crystal  symmetry  method  result
KAuIn2S4  P-3m1, #164  ML-r2SCAN+rVV10 and r2SCAN  elastic constant (C13) 29 GPa
BBr3  P6_3/m, #176  ML-r2SCAN+rVV10  mean phonon frequency 229 cm-1
Th2BeC2  I4/mmm, #139  ML-DFT (r2SCAN)  longitudinal sound speed 4.8 km/s
K2ScGaS4  I-4  ML-r2SCAN+rVV10 and r2SCAN  total infrared intensity 2502 km/mol
interface of InxAl1−xP (x = 0.1875) with In0.4375Al0.4375Ga0.125As0.3125P0.6875 (substrate: InP(110))  -  ML-HSE06 with spin–orbit coupling  estimated second layer's gap 1.6 eV
Ti2ZnGa2  P4/mbm, #127  ML-DFT (r2SCAN)  interband ε2 (5 eV) 12
ScIr3In2  P4/mmm, #123  ML-DFT (r2SCAN)  states at Fermi level with spin-orbit coupling 0.34 per eV per atom
Nb5Mn4  P-3m1, #164  ML-DFT (r2SCAN)  reflectance (550 nm) 59 %